Note: every value here is a machine-learned estimate of the named method's result; none was calculated or measured. Some random noise has been added.

The estimated HSE06 pair dissociation energy (energy needed to split the neutral pair into isolated neutral defects) for one Cu atom in an interstitial position with a substitutional Se atom as its nearest neighbour in Si (Fd-3m) is 0.2 eV.
The impurity-modified work of separation obtained with estimated r2SCAN+rVV10 for an overlayer of Os(0001) on HfO2(101) (tetragonal zirconia structure) with B at an areal density of 6.7 nm^-2 at the buried interface (remark: this method failed a lab check: a work of adhesion's change between two substrates) is 2.5 J/m2.
Within the estimated HSE06 approximation, the pairing energy (isolated neutral defects minus neutral pair, positive if bound) for interstitial F captured by a vacancy left by a missing B atom in zinc-blende BAs takes the value about 3.6 eV.
For P occupying one Ge site paired with the Cu_i defect at nearest-neighbour distance in SiGe, we find the estimated HSE06 pairing energy (isolated neutral defects minus neutral pair, positive if bound) to be 0.50 eV.
For the pairing energy (isolated neutral defects minus neutral pair, positive if bound) of a single Zn atom replacing Ge with an interstitial vanadium atom as its nearest neighbour in SiGe, ordered as zinc blende (the real alloy is random), estimated HSE06 yields about 1.9 eV.
With estimated r2SCAN+rVV10, the relaxed work of adhesion for Cu(001) bonded to VN(110) (rock salt structure) with Cl at a dose of 2.1e14 cm^-2 in between (remark: this method has passed no lab check, and failed one on pairs that react) is about 1.6 J/m².
For a system consisting of a single Ni interstitial immediately neighbouring an empty F lattice site in fluorite CaF2, the estimated HSE06 pair binding strength (energy by which the neutral pair lies below its separate neutral constituents) is 1.8 eV.
